Estimates from a network trained on simulations (not first-principles results)

ML-r²SCAN gives Sr2Zn2PtO6 [I-4] (at 300 K) a Wigner coherence term as a percentage of total κL of 22.